These calculated values have been blurred a little, so none is exact

formula & space group & case & functional & remark & result \\
\hline
beta-silicon carbide & - & complex of a C-on-Si antisite defect and a H interstitial defect & approximate HSE & - & binding energy (positive if they attract) (between neutral defects) 1.95 eV \\
wurtzite gallium(III) nitride & P6$_{3}$mc, No. 186 & complex of Cd incorporated on the Ga sublattice and Sc incorporated on the Ga sublattice & approximate HSE & - & binding energy (positive if they attract) (between neutral defects) 0.5 eV \\
HZO & Pc, No. 7 & complex of C incorporated on the O sublattice and N incorporated on the O sublattice, an ordered alloy & approximate HSE & a level of C_O–N_O may be missing & binding energy (positive if they attract) (C_O(-2) + N_O(-1) → C_O–N_O(-3)) -0.44 eV \\
zinc-blende gallium(III) arsenide & - & complex of an As-on-Ga antisite defect and an As-on-Ga antisite defect & approximate HSE & the host may rearrange around As_Ga–As_Ga(0) & binding energy (positive if they attract) (Fermi level at the conduction band's bottom) 0.36 eV \\
monoclinic hafnia & P2$_{1}$/c, No. 14 & complex of Si incorporated on the Hf sublattice and Ti incorporated on the Hf sublattice & approximate HSE & - & binding energy (positive if they attract) (Si_Hf(-1) + Ti_Hf(-1) → Si_Hf–Ti_Hf(-2)) 0.16 eV \\
wurtzite ZnO & P63mc & Ga on Zn's site next to a vacancy of Zn & approximate HSE & - & binding energy (positive if they attract) (Fermi level at mid-gap) 1.61 eV \\
beta-gallium(III) oxide & - & complex of N incorporated on the O sublattice and N incorporated on the O sublattice & approximate HSE & - & binding energy (positive if they attract) (N_O(+1) + N_O(+1) → N_O–N_O(+2)) 2.15 eV \\
ZrSiO4 & I41/amd & P on Si's site next to a vacancy of Si & approximate HSE & P_Si–v_Si can rearrange into a lower defect; v_Si(0) can rearrange into a lower defect; the host may rearrange around v_Si(0); v_Si can rearrange into a lower defect & binding energy (positive if they attract) (between neutral defects) 3.82 eV \\
C & Fd-3m & As on C's site next to Mg on C's site & approximate HSE & - & binding energy (positive if they attract) (As_C(+1) + Mg_C(0) → As_C–Mg_C(+1)) 2.66 eV \\
α-Al2O3 & R-3c & Ga on Al's site next to Ti on Al's site & approximate HSE & - & binding energy (positive if they attract) (Ga_Al(0) + Ti_Al(+1) → Ga_Al–Ti_Al(+1)) -0.01 eV \\
monoclinic zirconium dioxide & P2$_{1}$/c, No. 14 & complex of Ga incorporated on the Zr sublattice and Nb incorporated on the Zr sublattice & approximate HSE & - & binding energy (positive if they attract) (Ga_Zr(-1) + Nb_Zr(+1) → Ga_Zr–Nb_Zr(0)) 0.03 eV \\
cubic yttria & - & complex of Ge incorporated on the Y sublattice and Zr incorporated on the Y sublattice & approximate HSE & some electrons of Ge_Y(-2) may be the host's own & binding energy (positive if they attract) (Ge_Y(-2) + Zr_Y(0) → Ge_Y–Zr_Y(-2)) 0.73 eV \\
2H-WS2 & P63/mmc & N on S's site next to a vacancy of S & approximate HSE & - & binding energy (positive if they attract) (Fermi level at the valence band's top) 0.71 eV \\
Cu2O & Pn-3m & Zn on Cu's site next to a vacancy of Cu & approximate HSE & - & binding energy (positive if they attract) (Fermi level at mid-gap) 1.4 eV \\
tetragonal rutile stannic oxide & - & complex of Ga incorporated on the Sn sublattice and Sb incorporated on the Sn sublattice & approximate HSE & - & binding energy (positive if they attract) (Ga_Sn(0) + Sb_Sn(+1) → Ga_Sn–Sb_Sn(+1)) 0.39 eV \\
quartz (silicon dioxide) & P3$_{2}$21, No. 154 & complex of a vacancy on the Si sublattice and a H interstitial defect & approximate HSE & - & binding energy (positive if they attract) (v_Si(-1) + H_i(+1) → v_Si–H_i(0)) 3.63 eV \\
BN & F-43m & C on N's site next to S on N's site & approximate HSE & - & binding energy (positive if they attract) (between neutral defects) 5.8 eV \\
periclase (magnesia) & - & complex of Sc incorporated on the Mg sublattice and Sc incorporated on the Mg sublattice & approximate HSE & - & binding energy (positive if they attract) (Sc_Mg(0) + Sc_Mg(+1) → Sc_Mg–Sc_Mg(+1)) 1.07 eV \\
diamond-cubic Ge & Fd-3m & Ga on Ge's site next to P on Ge's site & approximate HSE & - & binding energy (positive if they attract) (between neutral defects) 1.34 eV \\
c-silicon & - & complex of substitutional As and a Si vacancy & approximate HSE & - & binding energy (positive if they attract) (between neutral defects) 1.65 eV \\
rhombohedral LAO & R$\bar{3}$c, No. 167 & complex of Mg incorporated on the Al sublattice and Si incorporated on the Al sublattice & approximate HSE & - & binding energy (positive if they attract) (Fermi level at the valence band's top) 0.08 eV \\
zinc-blende GaP & F-43m & Mg on Ga's site next to a vacancy of Ga & approximate HSE & Mg_Ga–v_Ga can rearrange into a lower defect; v_Ga can rearrange into a lower defect & binding energy (positive if they attract) (Fermi level at mid-gap) -0.2 eV \\
beta-silicon nitride & P6$_{3}$/m, No. 176 & complex of Hf incorporated on the Si sublattice and P incorporated on the Si sublattice & approximate HSE & - & binding energy (positive if they attract) (Fermi level at mid-gap) 0.48 eV \\
hexagonal lanthana & - & complex of Al incorporated on the La sublattice and Y incorporated on the La sublattice & approximate HSE & - & binding energy (positive if they attract) (Al_La(-1) + Y_La(0) → Al_La–Y_La(-1)) 0.32 eV \\